Compound	Space group	System	Theory	Remark	Result
PdTmF$_{4}$	C2/m	-	ML-r²SCAN	without LO-TO splitting	highest zone-center phonon frequency 531 cm⁻¹
LaY2Ni	Cmcm	-	ML-r²SCAN	-	shear modulus 19 GPa
PdGa$_{2}$ZnAl$_{2}$Ca	Fm-3m	-	ML-r²SCAN	-	resistivity at 300 K 15 μΩ cm
P	Cmce	dilute-limit Ca incorporation	ML-r²SCAN+rVV10	-	heat of solution from its element -0.9 eV
Ag$_{2}$Te$_{6}$PN$_{3}$Cl$_{2}$	P2$_{1}$/c	-	ML-r²SCAN+rVV10	-	formation energy -0.1 eV per atom
Pm-3m ZrRu(110) on C2/m BiSe2(100)	-	-	ML-r²SCAN+rVV10 with HSE06 band edges	this method failed a lab check	electron barrier 0.5 eV
NiTi$_{4}$MgO$_{10}$	R3m	at 300 K	ML-r²SCAN	-	isotopically pure lattice thermal conductivity 7 W/(m K)
Cr$_{3}$Li$_{2}$N$_{3}$	Cm	-	ML-r²SCAN	-	predicted band gap 0.0 eV